Calculated results with some random noise added

4H-SiC in P63mc, extra C atom between lattice sites next to an interstitial C atom
functional: approximate HSE06
complex binding energy, C_i(+1) + C_i(+1) → C_i–C_i(+2): 2.79 eV